Task: estimate the ML-HSE06 result for Ca₅NiO₆ (010) in C2/m (from the bulk band edges).
Answer: ionization potential 4.84 eV

Task: estimate the ML-r2SCAN+rVV10 result for BaHgS₂ (001) in Pnma (from the bulk band edges).
Answer: ionization potential 6.04 eV

Q: What does ML-HSE06 give for erbium oxysulfide (0001) in P3̄m1 (from the bulk band edges) (remark: 4f levels left out)?
A: The ionization potential is 5.99 eV.

Task: estimate the ML-HSE06 result for the (201) surface of RbLi9Cd2O7 in P-1 (from the bulk band edges).
Answer: ionization potential 4.61 eV